Yes — the room-temperature ML-estimated enthalpy of formation ΔH_f of Tb2Zn18Au3 is -0.34 eV/atom.
Yes — the room-temperature ML-estimated enthalpy of formation ΔH_f of CaRu5 (space group #191) is -0.02 eV/atom.
Yes — the room-temperature ML-estimated atomic volume of CeSiScO5 is 12.39 Å³ per atom.
Yes — the room-temperature ML-estimated band gap energy of LaAlOSe2 is 2.45 electron volts.
Yes — the room-temperature ML-estimated band gap energy of Rb2Zn3Te4 is 2.18 electron volts.
Yes — the room-temperature ML-estimated enthalpy of formation ΔH_f of Mn5.95Sr0.05N5.4 is -0.39 eV/atom.
Yes — the room-temperature ML-estimated a lattice parameter of BaMg3F8 (#225) is 5.370 ångströms.
Yes — the room-temperature ML-estimated highest optical phonon frequency of In3Fe4CeO12 is 687 cm⁻¹.